Surrogate-model predictions for possibly hypothetical materials

With ML-r2SCAN+rVV10 with HSE06 band edges, we obtain for hexagonal MoTe₂(0001) covered by SiO₂(001) (P4₁2₁2) a valence-band offset (SiO₂ minus MoTe₂) of -3.84 eV.
Calculations on a V_{Cu}⁰ center in Sc₄MgCu₂Au in R3̄m, No. 166 (copper-rich environment) with ML-r2SCAN yield an E_form of 1.05 eV.
Calculations on a Nb₂AlC/CdSe(0001̄) Schottky contact with ML-r2SCAN yield an energy per unit interface area of -0.35 J/m².
With an ML model of a dielectric-dependent hybrid + spin-orbit coupling, we obtain for the β-Al₀.₂₅In₀.₅Ga₁.₂₅O₃/β-AlInₓGa₁₋ₓO₃ (x = 0.5) heterojunction, (001) orientation, at the in-plane lattice constant of β-Al₀.₇₅In₀.₅Ga₀.₇₅O₃ (remark: this method failed a lab check) a valence-band offset (β-Al₀.₂₅In₀.₅Ga₁.₂₅O₃ minus β-AlIn₀.₅Ga₀.₅O₃) of 0.19 eV.
Calculations on orthorhombic Ti₉Se₂(010) grown on cubic Rh(111) with ML-r2SCAN+rVV10 (remark: this method failed a lab check) yield an ideal work of separation (W_sep) of 3.91 J/m².
Calculations on glassy SiZrCaON (30.7 at.% Si, 5.8 at.% Zr, 2.3 at.% Ca, 33 at.% O and 28.2 at.% N) with ML-r2SCAN+rVV10 (remark: a learned potential made the glass) yield an E-modulus of 137 GPa.
Calculations on a (101̄4) slab of PtNiMg₂ in R3̄m, No. 166 with ML-r2SCAN yield an E_vac − EF of 3.95 eV.
With ML-r2SCAN, we obtain for a (110) slab of Zr₂SnO₆ in P4₂/mnm, No. 136 a surface energy per unit area of 1.19 J/m².
With ML-r2SCAN+rVV10 with HSE06 band edges, we obtain for P4/mcc NbTe4(111) on F-43m ZnTe(110) (remark: this method failed a lab check) an electron Schottky barrier of 1.40 eV.
Calculations on glassy S-Sb-As (32 at.% Sb and 10 at.% As, balance S) with an ML model of a learned potential yield a mass density (ρ) of 3.85 g/cm³.
With ML-r2SCAN, we obtain for LiRb2ScF6 in Fm-3m a valence-band hole effective mass of 6.2 m_0.
Calculations on Pnma Sb2Se3(101) on P63/mmc InTe(0001), fit 2 with ML-r2SCAN+rVV10 with HSE06 band edges yield a valence-band offset (Sb₂Se₃ minus InTe) of -0.66 eV.
With ML-r2SCAN with HSE06 band edges, we obtain for PtAl2 on AlP(001) (remark: this method failed a lab check) an electron Schottky barrier of 0.81 eV.
Calculations on a cubic YB₁₂(110)/TiO₂(101) (I4₁/amd) stack with ML-r2SCAN+rVV10 with HSE06 band edges (remark: this method failed a lab check) yield an electron Schottky barrier of 0.13 eV.
With ML-r2SCAN+rVV10, we obtain for amorphous Al73Mo27 oxide (remark: a learned potential made the glass) a mass density (ρ) of 4.08 g/cm³.
Calculations on the (211) surface of La2CaO2 in Ibam with ML-r2SCAN yield a surface energy per unit area of 0.62 J/m².
Calculations on V on In's site in InVO4 in I41/amd with ML-DD-RSH-CAM (remark: further charges may be stable) yield a (0/+1) level relative to the valence band maximum of 2.34 eV.
With ML-r2SCAN+rVV10 with HSE06 band edges, we obtain for I41/amd ZrSiO4(100) on Pnma SrCaGe(100) a valence-band offset (ZrSiO₄ minus SrCaGe) of -5.32 eV.
With ML-r2SCAN+rVV10, we obtain for monolayer MoS2 on ZrC(100) an unrelaxed interfacial cleavage energy of 0.58 J/m².
Calculations on glassy Se-Ge-Si (19 at.% Ge and 9 at.% Si, balance Se) with ML-r2SCAN with HSE06's shift (remark: a learned potential made the glass; this method failed a lab check) yield an estimated optical band gap (Tauc) of 1.75 eV.
With an ML model of the study of adsorption in HSE06+D4 (starting from r2SCAN's structures), we obtain for a (001) slab of Cs₂As₄O₁₁ in C2/m, No. 12 an adsorption energy of hydrogen from HSE06 with the D4 dispersion correction of 0.13 eV.
With ML-BEEF-vdW, we obtain for Sb₄O₅ in P4₂/nmc, No. 137 a formation energy per atom of -1.15 eV atom⁻¹.
With ML-r2SCAN, we obtain for Gd2O2(NbN2) in P-3m1 a shear modulus of 85 GPa.
With ML-r2SCAN with HSE06's shift, we obtain for glassy GeBCaON (30.1 at.% Ge, 7.3 at.% B, 3.3 at.% Ca, 29.1 at.% O and 30.3 at.% N) (remark: a learned potential made the glass; this method failed a lab check) an estimated optical band gap (Tauc) of 3.54 eV.